1. Cl<sub>2</sub>Ge<sub>26</sub>H<sub>18</sub>N<sub>2</sub>Pd [P-1]: ML-r²SCAN with spin–orbit coupling spin-splitting coefficient α for conduction electrons 0.0000 eV Å